Calculated results with some random noise added

Compound & Symmetry & System & Theory & Result \\
\hline
silicon & - & S at a Si site paired with S substituting for Si & approximate HSE06 & fixed-charge binding energy for S_Si(0) + S_Si(0) → S_Si–S_Si(0) 2.18 eV \\
2H-MoS2 & P63/mmc & 1NN complex of P on the S sublattice with O on the S sublattice & approximate HSE06 & binding energy for O_S(0) + P_S(-1) → O_S–P_S(-1) 0.17 eV \\
zinc-blende ZnTe & - & complex of N at a Te site and a P_Te substitution & approximate HSE06 & binding energy (attraction positive) for N_Te(-1) + P_Te(-1) → N_Te–P_Te(-2) -0.41 eV \\
diamond-cubic Ge & Fd-3m & complex of substitutional N on the Ge site and the Bi_Ge substitutional defect at nearest-neighbour separation & approximate HSE06 & binding energy with pair and constituents neutral 1.91 eV \\
bixbyite In2O3 & Ia-3 & Mo_In-V_In pair & approximate HSE06 & reaction energy gain for Mo_In(+1) + v_In(-1) → Mo_In–v_In(0) 3.74 eV \\
monoclinic HfO2 & - & substitutional In on the Hf site directly beside Cu at an interstitial site & approximate HSE06 & binding energy for all-neutral constituents 5.02 eV \\
HfSiO4 & I41/amd & La on Hf's site next to Si on Hf's site & approximate HSE06 & binding energy for La_Hf(-1) + Si_Hf(0) → La_Hf–Si_Hf(-1) 0.45 eV \\
h-BN & - & nitrogen replacing a boron atom next to silicon replacing a boron atom & approximate HSE06 & binding energy (positive if they attract) (N_B(+1) + Si_B(+1) → N_B–Si_B(+2)) -0.58 eV \\